Calculated results with some random noise added

approximate HSE06 run on α-Al2O3, complex formed by C at the Al position and Zn at the Al position (C_Al–Zn_Al) finished: binding energy (positive if they attract) (between neutral defects) = 4.55 eV
approximate HSE06 run on beta-Ga2O3 (C2/m), complex formed by Al at the Ga position and Zr at the Ga position (Al_Ga–Zr_Ga) finished: binding energy (positive if they attract) (Al_Ga(0) + Zr_Ga(+1) → Al_Ga–Zr_Ga(+1)) = 0.29 eV
approximate HSE06 run on o-HfO2 (Pca2_1), complex formed by Al at the Hf position and N at the O position (Al_Hf–N_O) finished: binding energy (positive if they attract) (Al_Hf(0) + N_O(+3) → Al_Hf–N_O(+3)) = 3.05 eV
approximate HSE06 run on tetragonal HfSiO4 (I4_1/amd), complex formed by Al at the Si position and Al at the Si position (Al_Si–Al_Si) finished: binding energy (positive if they attract) (Al_Si(0) + Al_Si(0) → Al_Si–Al_Si(0)) = 1.23 eV
approximate HSE06 run on α-SnO, complex formed by N at the O position and N at the O position (N_O–N_O) finished: binding energy (positive if they attract) (Fermi level at the conduction band's bottom) = -0.23 eV
approximate HSE06 run on 2H-WSe2, complex formed by Cl at the Se position and a W monovacancy (Cl_Se–V_W) finished: binding energy (positive if they attract) (Cl_Se(0) + v_W(-2) → Cl_Se–v_W(-2)) = 2.72 eV
approximate HSE06 run on zinc-blende BN, complex formed by C at the N position and C at the N position (C_N–C_N) finished: binding energy (positive if they attract) (Fermi level at the conduction band's bottom) = -0.72 eV
approximate HSE06 run on wurtzite ZnO, complex formed by Ag at the Zn position and F at the O position (Ag_Zn–F_O) finished: binding energy (positive if they attract) (Ag_Zn(0) + F_O(+1) → Ag_Zn–F_O(+1)) = 0.77 eV
approximate HSE06 run on 4H-SiC (P63mc), N on C's site next to Sc on Si's site finished: binding energy (positive if they attract) (Fermi level at mid-gap) = 1.33 eV
approximate HSE06 run on cubic CaF2, complex formed by a Ca monovacancy and an interstitial H atom (V_Ca–H_i) finished: binding energy (positive if they attract) (Fermi level at mid-gap) = 2.04 eV
approximate HSE06 run on monoclinic HfZrO4 (Pc), complex formed by Ga at the Hf position and Ta at the Hf position (Ga_Hf–Ta_Hf), ordered alloy structure finished: binding energy (positive if they attract) (between neutral defects) = 4.24 eV
approximate HSE06 run on diamond cubic Si (Fd-3m), complex formed by substitutional Al and substitutional Ge (Al_Si–Ge_Si) finished: binding energy (positive if they attract) (Fermi level at the conduction band's bottom) = 0.08 eV
approximate HSE06 run on wurtzite AlN (P6_3mc), complex formed by Sc at the Al position and Y at the Al position (Sc_Al–Y_Al) finished: binding energy (positive if they attract) (Sc_Al(0) + Y_Al(0) → Sc_Al–Y_Al(0)) = 0.05 eV
approximate HSE06 run on diamond-cubic Ge, complex formed by substitutional Ga and substitutional Sn (Ga_Ge–Sn_Ge) finished: binding energy (positive if they attract) (between neutral defects) = 0.5 eV
approximate HSE06 run on rhombohedral LaAlO3 (R-3c), complex formed by Mg at the Al position and Si at the Al position (Mg_Al–Si_Al) finished: binding energy (positive if they attract) (Mg_Al(+1) + Si_Al(+1) → Mg_Al–Si_Al(+2)) = 0.15 eV
approximate HSE06 run on hexagonal GaN, complex formed by As at the N position and Li at the Ga position (As_N–Li_Ga) (remark: As_N–Li_Ga can rearrange into a lower defect) finished: binding energy (positive if they attract) (As_N(+1) + Li_Ga(0) → As_N–Li_Ga(+1)) = 3.06 eV
approximate HSE06 run on zinc-blende GaP (F-43m), complex formed by N at the P position and Si at the Ga position (N_P–Si_Ga) finished: binding energy (positive if they attract) (N_P(0) + Si_Ga(+1) + e⁻ → N_P–Si_Ga(0)) = 0.46 eV
approximate HSE06 run on rock-salt MgO, complex formed by an O monovacancy and an O monovacancy (V_O–V_O) finished: binding energy (positive if they attract) (between neutral defects) = 0.22 eV
approximate HSE06 run on cubic Sc2O3 (Ia-3), complex formed by Mg at the Sc position and N at the O position (Mg_Sc–N_O) finished: binding energy (positive if they attract) (Mg_Sc(-1) + N_O(+4) → Mg_Sc–N_O(+3)) = 1.4 eV
approximate HSE06 run on diamond (C), complex formed by substitutional S and a monovacancy (S_C–V_C) finished: binding energy (positive if they attract) (between neutral defects) = 11.15 eV
approximate HSE06 run on zinc-blende SiGe, complex formed by a Si monovacancy and a Si monovacancy (V_Si–V_Si), ordered alloy structure (remark: v_Si–v_Si(+1) can rearrange into a lower defect; v_Si–v_Si can rearrange into a lower defect) finished: binding energy (positive if they attract) (v_Si(0) + v_Si(+1) → v_Si–v_Si(+1)) = 0.88 eV
approximate HSE06 run on monoclinic ZrO2 (P21/c), Hf on Zr's site next to Si on Zr's site (remark: some electrons of Hf_Zr–Si_Zr(-2) may be the host's own; some electrons of Si_Zr(-2) may be the host's own) finished: binding energy (positive if they attract) (Hf_Zr(0) + Si_Zr(-2) → Hf_Zr–Si_Zr(-2)) = -0.15 eV
approximate HSE06 run on monoclinic InGaZnO4 (P2/m), complex formed by an In monovacancy and an O monovacancy (V_In–V_O), ordered alloy structure (remark: the host may rearrange around v_In(0)) finished: binding energy (positive if they attract) (between neutral defects) = 4.51 eV
approximate HSE06 run on zinc-blende ZnS (F-43m), complex formed by a Zn monovacancy and an interstitial H atom (V_Zn–H_i) finished: binding energy (positive if they attract) (between neutral defects) = 3.16 eV